* CaAcY4Ga4Pd10 (P3m1): ML-r2SCAN meta-GGA average imaginary part of the interband relative permittivity (800–2500 nm) 37.1
* La3Ga5Cu4Mo2Pd (Imm2): ML-r2SCAN meta-GGA density of states at the Fermi energy 0.585 per eV per atom